tetragonal Ga4 Ge2 Ir1 Rh1 in P-4m2, tetragonal, neutral Rh-site vacancy, rhodium chemical potential at its upper limit
functional: ML-DFT (r2SCAN)
formation energy: 2.25 eV

cubic F2 Zn1 in Pa-3, cubic
functional: ML-hybrid DFT (HSE06)
estimated band gap: 6.06 eV

BeO(10-10) (P6_3mc) grown on AlInP2(112) (P-4m2) [zincblende (110)], coincidence cell 2
functional: ML-r2SCAN+rVV10 with HSE06 band edges
valence offset (film less substrate): -3.48 eV

K2PbO2 in P-1, (001) surface, from the bulk band edges
functional: ML-DFT (r2SCAN)
ionization energy: 3.26 eV

junction between BaSn0.5Ge0.5O3 and SrHf0.5Ti0.5O3 (substrate: KTaO3(001))
functional: an ML model of a dielectric-dependent hybrid + spin-orbit coupling
remark: this method failed a lab check
electron barrier from the first layer into the second: 2.76 eV

monoclinic Mn2 Na3 Np1 Se6 in C2/m, monoclinic
functional: ML-DFT (r2SCAN)
formation energy: -1.28 eV/atom

tetragonal Al2 C4 Hf4 Sc3 in I-4m2, tetragonal, neutral Sc-site vacancy, scandium chemical potential at its upper limit
functional: ML-DFT (r2SCAN)
formation energy: 4.19 eV

Im-3m Mo(111) on Pa-3 SrN2O6(100)
functional: ML-r2SCAN+rVV10 with HSE06 band edges
remark: this method failed a lab check
electron barrier: 1.17 eV

amorphous Hf41Se59
functional: ML-r2SCAN+rVV10
remark: a learned potential made the glass
Young's modulus: 67 GPa

hexagonal Cs1 O8 Pt1 Rh3 (10-12) in P6_3/mmc, hexagonal
functional: ML-r2SCAN+U
work function: 5.05 eV

monoclinic F5 Ge1 I1 Sc1 in Cm, monoclinic, S-for-F substitution
functional: ML-hybrid DFT (HSE06)
remark: further charges may be stable
transition level above valence band (0/-1): 1.05 eV

junction between GaAsSb (Sb content 75%) and GaSb (substrate: AlSb(001))
functional: ML-HSE06 + spin-orbit coupling
remark: this method failed a lab check
hole barrier from the first layer into the second: 0.00 eV

rhombohedral Ge4 La2 Nd1 O4 Si8 in R-3m, rhombohedral
functional: ML-DFT (r2SCAN)
remark: 4f levels left out
estimated band gap: 0.67 eV

amorphous Al53Ti32Ga15 oxide
functional: ML-r2SCAN+rVV10
remark: a learned potential made the glass
density: 3.72 g/cm³

monoclinic Al5 Ca4 Co1 Hf2 La2 O28 Si4 in C2, monoclinic
functional: ML-hybrid DFT (HSE06)
estimated band gap: 4.24 eV

Mo(110) on shcherbinaite-structured V2O5(001)
functional: ML-r2SCAN+rVV10 with HSE06 band edges
electron barrier: 0.38 eV

orthorhombic Sr(OH)2·H2O (001) in Pmc2_1, orthorhombic, from the bulk band edges
functional: ML-r2SCAN+rVV10
ionization energy: 5.83 eV

orthorhombic Ba1 Ca1 Zn1 (130) in Cmcm, orthorhombic
functional: ML-RPBE
adsorption energy of H by RPBE: -0.48 eV

ErAu2/diamond(001) Schottky contact
functional: ML-r2SCAN with HSE06 band edges
remark: this method failed a lab check; 4f levels left out
electron barrier: 4.42 eV

orthorhombic Ca3 Si4 in Immm, orthorhombic
functional: ML-DFT (r2SCAN)
shear modulus: 42.4 GPa

Cs2CaSn2Se4 in C2/m
functional: ML-hybrid DFT (HSE06)
estimated band gap: 1.17 eV

ZnIn2Se4 in P-42m
functional: ML-r2SCAN and r2SCAN+rVV10
electronic permittivity: 6.84

a-ZrO2/crystalline MoNi interface
functional: ML-DFT (r2SCAN)
remark: a learned potential made the glass; this method failed a lab check
effective work function: 4.11 eV

non-crystalline Al0.55Si0.37Y0.08O1.685
functional: ML-DFT (r2SCAN)
remark: a learned potential made the glass
static dielectric constant: 7.16

non-crystalline Ge0.11As0.17Te0.15Se0.57
functional: ML-DFT (r2SCAN)
remark: a learned potential made the glass
static dielectric constant: 11.7

tetragonal As2 Ge1 Mg1 in I-42d, tetragonal, As-on-Ge antisite defect, under the most favorable growth conditions for the defect
functional: ML-r2SCAN with HSE06 band edges
remark: further charges may be stable
formation energy with Fermi level in mid gap: 1.02 eV

monoclinic Bi3 Li1 S5 in C2/m, monoclinic
functional: ML-r2SCAN+rVV10
static dielectric constant: 109

tetragonal Ga2 Se2 Te1 in I4_1md, tetragonal
functional: ML-DFT (r2SCAN)
formation energy: -0.62 eV/atom

cubic Ba1 Mg1 (110) in Pm-3m, cubic
functional: ML-DFT (r2SCAN)
work function: 2.54 eV

tetragonal N2 O6 Zn1 in I-42d, tetragonal, T = 300 K
functional: ML-r2SCAN+U
isotopically pure lattice thermal conductivity: 1.15 W/(m K)

a-HfO2/PdZr interface
functional: ML-DFT (r2SCAN)
remark: a learned potential made the glass
unrelaxed work of separation: 3.15 J/m²

monoclinic Cs5 Li3 O12 Ti1 W2 in P2_1/m, monoclinic
functional: ML-DFT (r2SCAN)
mean electron effective mass: 6.5 m_e